Estimated by a model fitted to DFT

When the Li_Hf-Y_Hf complex in polar orthorhombic HfO2 is calculated with surrogate HSE06 (remark: shallow levels aren't counted), the position of the -2/-4 level above the VBM is 2.01 eV. We ran ML-HSE06 on the B_Ga-P_Ga pair in beta-Ga2O3 in C2/m (remark: shallow levels aren't counted) and found that its ε(+2/0) above the valence band maximum is 3.64 eV. When O on the Sn sublattice immediately neighbouring one La atom in place of a host Sn atom in rutile SnO2 is calculated with estimated HSE06 (remark: shallow levels aren't counted), the transition level above valence band (+2/+1) is 0.3 eV. We ran ML-HSE06 on a single O vacancy in the first coordination shell of substitutional La on the Cu site in cuprite Cu2O (remark: shallow levels aren't counted) and found that its +1/0 ionization level above the VBM is 1.57 eV. We ran estimated HSE06 on a nearest-neighbor pair of substitutional Zn on the Y sublattice and a Si atom occupying an O site in bixbyite Y2O3 (remark: shallow levels aren't counted) and found that its energy of the +5/+3 transition above the valence band top is 2.05 eV. We ran surrogate HSE06 on a complex of antimony on the gallium site and tungsten at a gallium site in α-GaN (remark: shallow levels aren't counted) and found that its +4/+3 thermodynamic level (from VBM) is 0.93 eV. When one F atom in an interstitial position with Si at an interstitial site as its nearest neighbour in diamond cubic Si is calculated with ML-predicted HSE06 (remark: shallow levels aren't counted), the +1/-1 level, VBM-referenced is 0.96 eV. When the Ta_Be-N_i complex in wurtzite BeO is calculated with estimated HSE06 (remark: shallow levels aren't counted), the ε(+5/+4) referenced to the valence band edge is 0.1 eV. We ran estimated HSE06 on a nearest-neighbor pair of a missing B atom and Li on the B site in h-BN in P63/mmc (remark: shallow levels aren't counted) and found that its -3/-4 charge-state transition energy above the VBM is 4.97 eV. When the Cl_O-Sn_Al pair in α-Al2O3 in R-3c is calculated with ML-predicted HSE06 (remark: shallow levels aren't counted), the ε(+2/0) − E_V is 5.12 eV. We ran ML-estimated HSE06 on Si in place of one C atom next to interstitial Li in diamond (remark: shallow levels aren't counted) and found that its ε(+1/0) referenced to the valence band edge is 4.32 eV. We ran ML-HSE06 on the Cu_Zr-V_Zr pair in zircon, ZrSiO4 (remark: shallow levels aren't counted) and found that its transition level above valence band (-1/-3) is 1.93 eV.